Learned estimates of DFT results for materials that may not exist.

formula & symmetry & case & theory & remark & result \\
\hline
La3InTe6 & Cmc21 & (110) surface & ML-r2SCAN & - & ionization potential (IP) 4.9 eV \\
SnLiSi & P3212 & - & ML-r2SCAN & - & resistivity ρ at 300 K 46 μΩ-cm \\
Sc$_{18}$WCr$_{2}$O$_{36}$ & P-3, trigonal & (0001) face & ML-r2SCAN & - & ionization potential (IP) 6.9 eV \\
Ti$_{2}$FeBe$_{2}$ & P4/mbm, tetragonal & - & ML-r2SCAN & - & compression modulus 143 GPa \\
Sc$_{5}$Se$_{4}$S & Immm, orthorhombic & pair of Se_S and S_Se antisite defects, charge: 0 & ML-r2SCAN & - & antisite pair formation energy (nearby sites) -0.1 eV \\
Ca$_{5}$Ge$_{3}$/Cd$_{2}$SeTe(001) & - & - & ML-r2SCAN & - & specific interfacial energy -1.6 J/m^2 \\
Al$_{3}$Sc(111) deposited on YTaO$_{4}$(−111) & - & - & ML-r²SCAN+rVV10 & this method failed a lab check & ideal work of separation 1.0 J/m^2 \\
CaLa$_{2}$Al$_{2}$TiO$_{9}$ & P3c1, trigonal & - & ML-r2SCAN & - & static ε$_{r}$ 40 \\
AcHfPS$_{2}$ & Pnma, orthorhombic & - & ML-vdW-DF-cx & - & ΔH$_{f}$ -1.7 eV atom⁻¹ \\
CrB/AlGaSb$_{2}$(001) & - & - & ML-r2SCAN & - & specific interfacial energy 1.8 J/m^2 \\
Pt$_{3}$Si/ZnS(110) & - & - & ML-r2SCAN & - & specific interfacial energy 1.1 J/m^2 \\
Sr$_{6}$Mn$_{5}$OS$_{15}$ & C222$_{1}$, orthorhombic & - & ML-HSE06 & - & predicted E$_{g}$ 0.6 eV \\
TaMn$_{12}$ & Fmm2, orthorhombic & - & ML-r²SCAN+rVV10 & - & ΔH$_{f}$ 0.1 eV atom⁻¹ \\
Ba$_{3}$SiO$_{5}$(112)/InF$_{3}$(10-14) interface, fit 4 & - & - & ML-r²SCAN+rVV10 & this method failed a lab check & ideal work of separation 1.4 J/m^2 \\
SnIr$_{2}$Se$_{4}$S$_{2}$F$_{3}$ & P-1, triclinic & - & ML-r²SCAN+rVV10 & - & m$_{h}$* 1.6 mₑ \\
MnNi$_{7}$ & Fm-3m, cubic & - & ML-r2SCAN & without LO-TO splitting & highest Γ-point phonon frequency 300 cm⁻¹ \\
Y$_{5}$N$_{4}$Cl & C2/m, monoclinic & (1 3 1) face & ML-r²SCAN+rVV10 & - & surface energy σ 1.2 J/m^2 \\
Sr$_{3}$Hg$_{2}$Pd$_{3}$PbO$_{13}$ & P6$_{3}$/mmc, hexagonal & (20-21) face & ML-r2SCAN & - & ionization potential (IP) 5.2 eV \\
Rb$_{2}$MgSnSe$_{4}$ & I-42m, tetragonal & - & ML-HSE06 & - & predicted E$_{g}$ 3.0 eV \\
BBi2O4I & P4/mmm & - & ML-HSE06 & - & high-frequency dielectric constant ε$_{∞}$ 5.6 \\
Al$_{4}$C$_{3}$ & R-3m, rhombohedral & iron dopant on an aluminum site (Fe$_{\mathrm{Al}}$) & ML-r²SCAN with HSE06 band edges & further charges may be stable & (1+/0) thermodynamic transition level above the valence band edge 0.5 eV \\
Fr$_{2}$SeBr$_{4}$Cl$_{2}$ & C2/m, monoclinic & - & ML-HSE06 & - & predicted E$_{g}$ 2.7 eV \\
BaCa(CO3)2 & Pmc21 & at 300 K & ML-r2SCAN & - & lattice thermal conductivity κ$_{l}$ in the absence of isotopic disorder 1.2 W m-1 K-1 \\
Sn2H9C4Br5O3 & Imm2 & - & ML-r²SCAN+rVV10 & - & m$_{h}$* 1.3 mₑ \\
Mg$_{2}$TiO$_{4}$ & Pnma, orthorhombic & neutral oxygen vacancy (V$_{\mathrm{O}}$), O-rich & ML-r²SCAN+U & - & formation energy 6.5 eV \\
PtIn2 on BP(001) & - & - & ML-r2SCAN & - & specific interfacial energy 1.2 J/m^2 \\
Dy2O3 & R-3c & O vacancy & ML-r²SCAN with HSE06 band edges & further charges may be stable; 4f levels left out & (1+/0) thermodynamic transition level above the valence band edge 4.2 eV \\
Ba$_{2}$Ag$_{2}$ZnO$_{2}$Se$_{2}$ & I4/mmm, tetragonal & (1 0 1) face, from the bulk band edges & ML-r2SCAN & - & ionization potential (IP) 4.0 eV \\
F-43m GaAs(110) on F-43m ScPdP(110) & - & - & ML-r²SCAN+rVV10 with HSE06 band edges & - & valence-band edge of GaAs above that of ScPdP -0.6 eV \\
Na$_{2}$Te(110) with a Co$_{2}$FeAl(100) overlayer, fit 2 & - & - & ML-r²SCAN+rVV10 with HSE06 band edges & this method failed a lab check & n-type Schottky barrier height 0.5 eV \\
CrB$_{2}$/Ge(111) & - & - & ML-r²SCAN with HSE06 band edges & this method failed a lab check & n-type Schottky barrier height 0.7 eV \\
NdSc$_{3}$Fe$_{2}$B$_{2}$Pd & R3m, rhombohedral & pair of Sc_B and B_Sc antisite defects, charge: 0 & ML-r2SCAN & - & antisite pair formation energy (nearby sites) 2.6 eV \\